Surrogate-model predictions

body-centered tetragonal In(110)/tetragonal Ba2ZrO4(001) interface by ML-predicted r²SCAN+rVV10 (remark: this method failed a lab check: work of separation) -> ideal work of separation 0.7 J m⁻²
orthorhombic LaInO3(110)/α-SnWO4(010) interface by ML-predicted r²SCAN+rVV10 -> ideal work of separation 1.1 J m⁻²
tetragonal TiAl3(112)/scheelite CaWO4(001) interface by ML-predicted r²SCAN+rVV10 (remark: this method failed a lab check: work of separation) -> ideal work of separation 1.3 J m⁻²
A15 Nb3Te(111)/fcc Ni(111) interface by ML-predicted r²SCAN+rVV10 -> ideal work of separation 3.7 J m⁻²
antiperovskite Ti3AlN(100)/cubic CsHgF3(100) interface by ML-predicted r²SCAN+rVV10 (remark: this method failed a lab check: work of separation) -> ideal work of separation 3.7 J m⁻²
Pd(001) on top of fluorite-structured SrF2(110) by ML-predicted r²SCAN+rVV10 (remark: this method failed a lab check: a work of adhesion's change between two substrates) -> ideal work of separation 0.6 J m⁻²
rhombohedral Sb2Te3(0001)/hexagonal CdS(0001)B interface by ML-predicted r²SCAN+rVV10 -> ideal work of separation 0.4 J m⁻²
TiO2(100) [P42/mnm]/rhombohedral NaHF2(01-12) interface by ML-predicted r²SCAN+rVV10 -> ideal work of separation 0.5 J m⁻²
β-W(111)/hexagonal Ho(10-11) interface by ML-predicted r²SCAN+rVV10 -> ideal work of separation 4.1 J m⁻²
Fd-3m PrMg2(111) on P6/mmm YSi2(10-11) by ML-predicted r²SCAN+rVV10 -> ideal work of separation 2 J m⁻²
cubic Ca(100)/cubic LaP(100) interface by ML-predicted r²SCAN+rVV10 (remark: this method failed a lab check: work of separation) -> ideal work of separation 1.2 J m⁻²
Pt(001) on CdF2(111) (fluorite structure) by ML-predicted r²SCAN+rVV10 (remark: this method failed a lab check: a work of adhesion's change between two substrates) -> ideal work of separation 0.7 J m⁻²
Cu3Au(111) on top of B-type pentoxide-structured Ta2O5(111) by ML-predicted r²SCAN+rVV10 (remark: this method failed a lab check: a work of adhesion's change between two substrates) -> ideal work of separation 0.9 J m⁻²
P-31m CaSb2O6(10-12) on Pmc21 AlGaN2(100) [wurtzite (11-20)] by ML-predicted r²SCAN+rVV10 -> ideal work of separation 2.3 J m⁻²
cubic PmPo(100)/tetragonal FeGa3(001) interface by ML-predicted r²SCAN+rVV10 (remark: this method failed a lab check: work of separation) -> ideal work of separation 1.6 J m⁻²
fcc Al(100)/orthorhombic InS(010) interface by ML-predicted r²SCAN+rVV10 (remark: this method failed a lab check: work of separation) -> ideal work of separation 1.1 J m⁻²
cubic GaN(110)/tetragonal AlGaAs2(100) [zincblende (110)] interface by ML-predicted r²SCAN+rVV10 -> ideal work of separation 1.7 J m⁻²
cementite-type Cr3C(011)/hexagonal Ru(10-10) interface by ML-predicted r²SCAN+rVV10 -> ideal work of separation 6.1 J m⁻²
Pd(001) on top of Co-terminated FeSi-structured CoSi(111) by ML-predicted r²SCAN+rVV10 (remark: this method has passed no lab check, and failed one on pairs that react) -> ideal work of separation 4 J m⁻²
hexagonal CrSb(0001)/rhombohedral CuRhO2(01-12) interface by ML-predicted r²SCAN+rVV10 (remark: this method failed a lab check: work of separation) -> ideal work of separation 2.5 J m⁻²
Hf(0001) on top of γ-LiAlO2-structured LiAlO2(100) by ML-predicted r²SCAN+rVV10 (remark: this method failed a lab check: a work of adhesion's change between two substrates) -> ideal work of separation 0.9 J m⁻²
cubic ZrRu(111)/tetragonal CuGaSe2(110) interface by ML-predicted r²SCAN+rVV10 (remark: this method failed a lab check: work of separation) -> ideal work of separation 2.6 J m⁻²
orthorhombic Zn2SnO4(010) [spinel (110)]/tetragonal CuGaSe2(101) interface by ML-predicted r²SCAN+rVV10 -> ideal work of separation 0.8 J m⁻²
CrB-type NiB(010)/rhombohedral Ba2PCl(10-14) interface by ML-predicted r²SCAN+rVV10 (remark: this method failed a lab check: work of separation) -> ideal work of separation 1.1 J m⁻²